Machine-learning estimates, not calculations

At the ML-HSE06 level, C on Zr's site next to La on Zr's site in m-ZrO2 (remark: shallow levels aren't counted) shows a (+3/+2) level measured from the valence band maximum of 0.2 eV.

At the surrogate r2SCAN level, Na in interstitial configuration, q = +1 in MgO (rock-salt) shows a kinetic barrier to long-range diffusion of 1.18 eV.

At the ML-HSE06 level, the first-neighbour pair formed by the Cd_Hf substitutional defect and the F interstitial in monoclinic HfO2 (remark: shallow levels aren't counted) shows a depth of the -1/-3 level below the CBM of 3.77 eV.

At the surrogate HSE06 level, Mn on the Ga sublattice paired with one Mn atom in place of a host Ga atom at nearest-neighbour distance in wurtzite GaN (remark: shallow levels aren't counted) shows a E(-1/-2) − E_VBM of 2.3 eV.

According to ML-predicted HSE06, an interstitial Li atom immediately neighbouring a single S atom replacing O in HfZrO4 in Pc (an ordered alloy) has a binding energy for all-neutral constituents of 0.21 eV.

At the estimated HSE06 level, Mg occupying one Si site and one Li atom in an interstitial position on neighbouring sites in 4H-SiC in P63mc (remark: shallow levels aren't counted) shows a transition level above valence band (0/-1) of 0.68 eV.

At the ML-HSE06 level, an interstitial Ni atom directly beside one N atom in an interstitial position in β-Ga2O3 shows a binding energy (attraction positive) for N_i(0) + Ni_i(+1) → N_i–Ni_i(+1) of 1.21 eV.

According to ML-estimated HSE06, B on Al's site next to Ti on Al's site in α-Al2O3 (remark: shallow levels aren't counted) has a ε(+1/0) referenced to the valence band edge of 4.17 eV.

According to surrogate HSE06, the Sn_Al-Te_N complex in wurtzite AlN in P63mc has a neutral-state association energy of 2.32 eV.

At the ML-estimated r2SCAN level, H in interstitial configuration, q = -1 in SiO2 (α-quartz) shows a hopping barrier for long-range diffusion of 0.83 eV.

At the estimated r2SCAN level, interstitial Mn in the 0 charge state in GeO2 in P42/mnm (rutile) shows a long-range migration barrier of 0.42 eV.

According to estimated HSE06, Mg on Sn's site next to Nb on Sn's site in rutile SnO2 in P42/mnm has a binding energy with pair and constituents neutral of 2.91 eV.